formula & space group & functional & remark & result \\
\hline
crystalline W3Mo on amorphous ZrO2 with 2 O/nm² between them & - & ML-DFT-r2SCAN & a learned potential made the glass; this method failed a lab check & effective work function 4.04 eV \\
LaAu$_{2}$Ge & P6$_{3}$/mmc & ML-DFT-r2SCAN & - & predicted band gap 0.00 eV \\